All results below come from a machine-learned surrogate that estimates what the named method would give; none is a calculation or measurement. Some random noise has been added.

Based on ML-estimated HSE06, the binding energy of the complex (neutral pair from neutral constituents, positive if bound) for a niobium interstitial defect next to a substitutional palladium impurity at the silicon site (Nb(i)–Pd(Si)) in ZrSiO4 (I41/amd) is estimated at 9.9 eV.
According to ML-estimated HSE06, the Eb for neutral defects (isolated defects minus complex) for the lithium–oxygen complex (Li_C–O_i) in diamond (C) equals 6.6 eV.
ML-estimated HSE06 predicts the complex binding energy for neutral defects (isolated defects minus complex) for a vacancy of O next to interstitial Na in Cu2O (Pn-3m) to be 0.5 eV.
The predicted binding energy of the complex (neutral defects, positive = bound) for sodium in an interstitial position next to zirconium in an interstitial position (Naᵢ–Zrᵢ) in 4H-SiC, using ML-estimated HSE06, is 2.1 eV.
For the association energy (positive if bound) for neutral pair from neutral constituents for selenium on the nitrogen site neighboring the manganese interstitial (Se(N)–Mn(i)) in c-boron nitride, the ML-estimated HSE06 value is 0.62 eV.
The ML-estimated HSE06 number for the neutral-state binding energy of an extra Mo atom on the monolayer and an extra Zr atom on the monolayer side by side in 1L-MoTe2 is 2.1 eV.
The binding energy (positive if they attract) (between neutral defects) for a complex of a bismuth-on-oxygen substitution and the carbon interstitial in θ-alumina (C2/m), according to ML-estimated HSE06, is 1.5 eV.
We report the ML-estimated HSE06 complex binding energy (neutral pair from neutral constituents, positive if bound) for the complex formed by an interstitial Al atom and an interstitial H atom in cuprite dicopper oxide as 2.3 eV.
The defect-pair binding energy (all species neutral, positive for attraction) for Bi on the Mo sublattice next to a single vanadium adatom in 1L-MoTe2, according to ML-estimated HSE06, is about 1.7 eV.
What does ML-estimated HSE06 give for the binding energy (positive if they attract) (between neutral defects) of a Sr_Al-S_O pair in alpha-aluminium oxide (R-3c)? about 0.8 eV.
For Ba on Ga's site next to Br on As's site in CuAu-I ordered InGaAs2 (P-4m2, an ordered alloy), the E_bind (energy released on pairing) for neutral defects at the ML-estimated HSE06 level of theory is 2.12 eV.
